W3Si (Cmcm), (010) surface | ML-r2SCAN | work function: 4.7 eV
F-43m SiGe(110) on Cc Cu2SiSe3(010) | ML-r²SCAN+rVV10 with HSE06 band edges | valence offset (film less substrate): 0.4 eV
amorphous Ni47Hf44La9 oxide | ML-r²SCAN+rVV10 (remark: a learned potential made the glass) | Young's modulus: 123 GPa
Pb16Ti15RuO48 (I4/mmm, no. 139), (211) facet | ML-r2SCAN | ionization energy: 4.4 eV
lead in rhodium at 550 K | ML-r2SCAN | free energy of segregation to grain boundaries: -0.9 eV
Mo3Sn (Pm-3n, no. 223), (100) facet | ML-RPBE | adsorption energy of H by RPBE: -0.7 eV
Cu3NiO(PO4)2 (P21/c), Cu and Ni on each other's sites, charge: 0 | ML-r²SCAN+U | energy to exchange two nearby atoms: 0.6 eV
NiRhBi2 (Pm, no. 6) | ML-r2SCAN | plasma frequency: 4.9 eV
Y5Si3 on GaP(110) | ML-r2SCAN | interface energy: -0.9 J/m²
Bi2MoNiO6 (R-3, no. 148) | ML-r²SCAN+U | static permittivity: 57
Mg3Zr2Sn (P4/mmm, no. 123) | ML-r2SCAN | bulk modulus: 69 GPa
YZr2N3 (I4/mmm), (101) surface | ML-r2SCAN | work function: 2.6 eV